Estimates, from a fitted model

For each compound: ML-estimated average atomic volume [Å³]; ML-estimated Debye temperature [K]; ML-estimated fusion temperature [K]; ML-estimated highest optical mode frequency [meV]
Co1 Cs2 F5 N1 O2 | 17.9, 180, 604, 152
AgTlGeSe4 | 26, 160, 764, 34.5
Al1 Cl4 Na1 O1 Zn1 | 23, 220, 697, 92.3
Hg2Au | 21, 120, 564, 15.3
Au2 Br8 Mg1 | 31, 110, 438, 41.3
Na0.02K0.98Rb2RhF6 | 17.3, 270, 1102, 68.4
CdC3H6N2Cl2 | 12.3, 240, 529, 367
La1 S3 Sc1 | 22, 330, 1845, 45.4
Co1 O7 Sr1 V2 | 13.0, 380, 1365, 117
Ba1.88Sr0.12GdC2O6F3 (#60) | 13.7, 340, 1278, 173
Al1 Pt1 Tb1 | 19.5, 230, 1942, 36.0
Br2 Cr3 F6 Rb2 | 18.9, 240, 1027, 60.6
H10 N2 O5 Sn3 | 11.3, 260, 575, 331
Ba2 Cd1 Nb1 O6 (#14) | 14.7, 380, 2096, 98.1
H10 O14 P2 Rb2 Te1 | 11.6, 310, 721, 358
B4 In3 O12 Sm1 | 10.9, 480, 1743, 165
BeAgSb | 18.0, 250, 1044, 41.4
Br10 Co1 Pr6 | 33, 160, 1083, 26.9
Ta0.9SbFeF0.1 | 17.2, 340, 1748, 37.2
Hf1 Li8 O6 | 9.1, 650, 1602, 82.6
Hg0.9Cd0.1Te | 34, 140, 904, 18.8
Ba1 O12 S4 Sc2 (#2) | 14.8, 330, 1078, 140
Ba4 Fe1 N3 O1 | 22, 200, 1258, 100
Co3 Dy2 Ge5 | 16.2, 360, 1477, 36.7
C4 Cl2 In24 Ir2 Mn2 Na1 (#12) | 22, 200, 881, 50.1
LiBiHf4S4N4 (P21212) | 16.4, 300, 1776, 81.1
Na5MoNiO2 | 19.2, 310, 1090, 63.1
Cl1 Co1 H4 P1 S3 | 15.8, 250, 570, 293
Sm3B9H10O23 | 9.2, 490, 940, 365
BaO4 | 15.8, 240, 925, 143
As1 Cd1 Li1 O4 | 12.4, 370, 1305, 109
Ca2Zr3O8 | 13.3, 530, 2391, 89.0